compound, space group, system, method, remark, result
AlAs1−xPx (x = 0.25)/ZnxMg1−xS (x = 0.0625) heterojunction (substrate: Ge(110)), -, -, ML-HSE06 + spin-orbit coupling, this method failed a lab check, barrier height for electrons going from AlAs0.75P0.25 to Zn0.0625Mg0.9375S 0.26 eV
Cu2TeCl6(0001), R-3, from the bulk band edges, ML-r2SCAN+rVV10, -, ionization potential (IP) 6.29 eV